Surrogate-model predictions

When a substitutional C impurity at the Be site next to H at an interstitial site in wurtzite beryllium monoxide [P6₃mc, no. 186] is calculated with ML-predicted DFT-HSE06 (remark: shallow levels aren't counted), the transition level (1+/1−) above Ev is 6.15 eV.
We ran surrogate DFT-HSE06 on a native O interstitial next to vanadium at an interstitial site in alpha-aluminum(III) oxide (remark: shallow levels aren't counted) and found that its double acceptor level (1−/2−) above Ev is 7.21 eV.
When a substitutional La impurity at the Hf site next to Li at an interstitial site in ferroelectric orthorhombic hafnium(IV) oxide is calculated with surrogate DFT-HSE06 (remark: shallow levels aren't counted), the triple acceptor level (2−/3−) above Ev is 6.03 eV.
We ran estimated DFT-HSE06 on C on Al's site next to Ta on Al's site in zinc-blende AlAs [F-43m] (remark: shallow levels aren't counted) and found that its acceptor level (0/1−) above Ev is 1.71 eV.
When Se on Si's site next to vanadium (V, which isn't a vacancy) on Si's site in diamond cubic Si [Fd-3m] is calculated with ML-predicted DFT-HSE06 (remark: shallow levels aren't counted), the donor level (1+/0) above Ev is 0.98 eV.
We ran estimated DFT-HSE06 on Ge on Ga's site next to interstitial Ga in β-Ga2O3 [C2/m] (remark: shallow levels aren't counted) and found that its transition level (2+/0) above Ev is 4 eV.
When a substitutional Re impurity at the Zr site next to N at an interstitial site in baddeleyite (zirconium(IV) oxide) is calculated with ML-predicted DFT-HSE06 (remark: shallow levels aren't counted), the double donor level (2+/1+) above Ev is 2.41 eV.
When a substitutional La impurity at the Mo site next to a substitutional Se impurity at the S site in 2H-moly disulfide is calculated with ML-DFT-HSE06 (remark: shallow levels aren't counted), the donor level (1+/0) above Ev is 0.12 eV.
When a substitutional Al impurity at the Sn site next to a substitutional B impurity at the Sn site in cassiterite (tin(IV) oxide) is calculated with ML-estimated DFT-HSE06 (remark: shallow levels aren't counted), the double acceptor level (1−/2−) above Ev is 1.59 eV.
When Cu at an interstitial site next to H at an interstitial site in C-type scandium sesquioxide is calculated with ML-estimated DFT-HSE06 (remark: shallow levels aren't counted), the transition level (4+/3+) above Ev is 0.16 eV.
When F on C's site next to Mg on C's site in 4H-SiC [P63mc] is calculated with ML-predicted DFT-HSE06 (remark: shallow levels aren't counted), the triple donor level (3+/2+) above Ev is 0.37 eV.
We ran surrogate DFT-HSE06 on Be on W's site next to F on S's site in 2H-WS2 [P63/mmc] (remark: shallow levels aren't counted) and found that its double acceptor level (1−/2−) above Ev is 0.81 eV.
We ran ML-estimated DFT-HSE06 on Zn on a lattice site next to C at an interstitial site in α-germanium (remark: shallow levels aren't counted) and found that its acceptor level (0/1−) above Ev is 0.29 eV.
We ran estimated DFT-HSE06 on C on N's site next to interstitial Cu in wurtzite GaN [P63mc] (remark: shallow levels aren't counted) and found that its donor level (1+/0) above Ev is 1.04 eV.
When As on N's site next to Be on Al's site in wurtzite AlN [P63mc] is calculated with surrogate DFT-HSE06 (remark: shallow levels aren't counted), the triple donor level (3+/2+) above Ev is 0.64 eV.
When a vacancy of Si next to interstitial Na in ZrSiO4 [I41/amd] is calculated with ML-DFT-HSE06 (remark: shallow levels aren't counted), the transition level (0/3−) above Ev is 2.43 eV.
We ran ML-estimated DFT-HSE06 on a substitutional As impurity at the Si site next to a substitutional K impurity at the Hf site in zircon-type hafnium(IV) silicate (remark: shallow levels aren't counted) and found that its transition level (0/2−) above Ev is 1.55 eV.
We ran ML-DFT-HSE06 on a substitutional S impurity at the O site next to a vacant Ga site in indium gallium zinc oxide [P2/m, no. 10] (ordered alloy structure) (remark: shallow levels aren't counted) and found that its transition level (4+/3+) above Ev is 0.49 eV.
We ran estimated DFT-HSE06 on C on Ga's site next to I on As's site in zinc-blende GaAs [F-43m] (remark: shallow levels aren't counted) and found that its donor level (1+/0) above Ev is 1.2 eV.
When P on O's site next to a vacancy of O in wurtzite ZnO [P63mc] is calculated with ML-predicted DFT-HSE06 (remark: shallow levels aren't counted), the double donor level (2+/1+) above Ev is 0.61 eV.
We ran ML-predicted DFT-HSE06 on a substitutional Fe impurity at the B site next to O at an interstitial site in boron nitride [F-43m, no. 216] (remark: shallow levels aren't counted) and found that its donor level (1+/0) above Ev is 0.99 eV.
When a substitutional Hf impurity at the W site next to a substitutional N impurity at the Se site in 2H-tungsten(IV) selenide is calculated with ML-estimated DFT-HSE06 (remark: shallow levels aren't counted), the acceptor level (0/1−) above Ev is 0.12 eV.
We ran ML-predicted DFT-HSE06 on Ga on Ti's site next to interstitial Cl in rutile TiO2 [P42/mnm] (remark: shallow levels aren't counted) and found that its donor level (1+/0) above Ev is 0.43 eV.
When Na on Si's site next to O on N's site in β-Si3N4 [P63/m] is calculated with ML-estimated DFT-HSE06 (remark: shallow levels aren't counted), the donor level (1+/0) above Ev is 0.45 eV.
We ran ML-predicted DFT-HSE06 on Al on a lattice site next to I on a lattice site in cubic diamond (carbon) (remark: shallow levels aren't counted) and found that its double acceptor level (1−/2−) above Ev is 5.06 eV.
When a substitutional As impurity at the Hf site next to a substitutional As impurity at the O site in ordered Hf₀.₅Zr₀.₅O₂ [Pc, no. 7] (ordered alloy structure) is calculated with ML-predicted DFT-HSE06 (remark: shallow levels aren't counted), the transition level (6+/4+) above Ev is 1.47 eV.
When a substitutional Ga impurity at the Si site next to Cl at an interstitial site in sinoite (disilicon dinitride oxide) is calculated with surrogate DFT-HSE06 (remark: shallow levels aren't counted), the donor level (1+/0) above Ev is 0.16 eV.
When N on O's site next to Zn on La's site in hexagonal La2O3 [P-3m1] is calculated with surrogate DFT-HSE06 (remark: shallow levels aren't counted), the transition level (1+/1−) above Ev is 2.4 eV.
When O on In's site next to interstitial Li in bixbyite In2O3 [Ia-3] is calculated with estimated DFT-HSE06 (remark: shallow levels aren't counted), the triple donor level (3+/2+) above Ev is 0.41 eV.
We ran ML-estimated DFT-HSE06 on a substitutional Be impurity at the Si site next to F at an interstitial site in low quartz (silicon(IV) oxide) (remark: shallow levels aren't counted) and found that its acceptor level (0/1−) above Ev is 1.62 eV.
When a substitutional Be impurity at the Ge site next to a substitutional Li impurity at the Ge site in alpha-quartz germanium(IV) oxide [P3₁21, no. 152] is calculated with estimated DFT-HSE06 (remark: shallow levels aren't counted), the acceptor level (0/1−) above Ev is 1.89 eV.